Estimated by a model fitted to DFT

compound & symmetry & system & theory & remark & result \\
\hline
cuprite (Cu2O) & - & nearest-neighbour configuration of Ga at a site normally held by O and Sr substituting for Cu & estimated HSE06 & shallow levels aren't counted & +3/+2 level, VBM-referenced 0.01 eV \\
zinc-blende GaAs & F-43m & nearest-neighbor pair of a Cr_i interstitial and Mg replacing a Ga atom & estimated HSE06 & - & binding energy (positive if they attract) (between neutral defects) 1.55 eV \\
monoclinic ZrO2 & P21/c & Ge occupying one Zr site directly beside one I atom in place of a host O atom & ML-estimated HSE06 & - & neutral complex dissociation energy 2.08 eV \\
HfZrO4 & Pc & Br_O-Ga_Hf complex, an ordered alloy & ML-estimated HSE06 & shallow levels aren't counted & +4/+2 ionization level above the VBM 0.63 eV \\
m-HfO₂ & - & F at the O position adjacent to an interstitial vanadium atom & estimated DFT-HSE06 & - & binding energy (positive if they attract) (F_O(+1) + vanadium_i(+1) → F_O–vanadium_i(+2)) -0.19 eV \\
α-Al2O3 & - & oxygen atom at an interstitial site beside a beryllium interstitial & estimated HSE06 & - & binding energy, neutral complex from neutral partners 6.22 eV \\
α-quartz GeO2 & - & F substituting for O paired with Mg substituting for Ge & ML-predicted HSE06 & shallow levels aren't counted & energy of the +1/0 transition above the valence band top 1.83 eV \\
cubic BN & - & nearest-neighbour configuration of an extra Cr atom between lattice sites and Ti substituting for B & ML-HSE06 & - & binding energy (positive if they attract) (Ti_B(-1) + Cr_i(0) → Ti_B–Cr_i(-1)) 2.19 eV \\
InGaZnO4 & P2/m & rhenium replacing a zinc atom paired with silicon on the gallium site, an ordered alloy & surrogate HSE06 & - & charge-neutral pair binding energy -0.26 eV \\
SiC & - & Co on interstitial sites, q = -1, 4H & surrogate r2SCAN & - & migration energy 1.82 eV \\
alpha-quartz SiO2 & - & Be_Si substitutional defect in the first coordination shell of N occupying one O site & ML-HSE06 & shallow levels aren't counted & transition level above valence band (0/-1) 3.15 eV \\
C & Fd-3m & Te_C + V_C complex in charge state -1, diamond-cubic & ML-predicted r2SCAN & - & migration barrier 10.07 eV \\
wurtzite GaN & P63mc & Hf on Ga's site next to interstitial N & surrogate HSE06 & - & pair binding energy at total charge +2 -0.49 eV \\
cassiterite (SnO2) & - & Ti replacing a Sn atom beside Mg substituting for Sn & estimated HSE06 & shallow levels aren't counted & transition level above valence band (-1/-2) 1.5 eV \\
hexagonal La2O3 & P-3m1 & complex of carbon at a lanthanum site and a Sn_La substitution & ML-estimated HSE06 & - & binding energy (positive if they attract) (Fermi level at the conduction band's bottom) -0.42 eV \\
beta-Ga2O3 & C2/m & O at an interstitial site immediately neighbouring interstitial Na & surrogate HSE06 & shallow levels aren't counted & +1/-1 level relative to the VBM 2.66 eV \\
WSe2 & P63/mmc & migration of interstitial Si, bulk 2H, charge 0 & ML-estimated HSE06 & - & activation energy for migration 0.98 eV \\
zinc-blende ZnS & F-43m & interstitial Cu beside a C_S substitution & surrogate HSE06 & - & binding energy (positive if they attract) (C_S(0) + Cu_i(+1) → C_S–Cu_i(+1)) 1.2 eV \\
β-Si3N4 & - & Fe-on-Si substitution adjacent to Ge on the Si sublattice & ML-estimated HSE06 & shallow levels aren't counted & distance of the +1/0 level below the conduction band 5.51 eV \\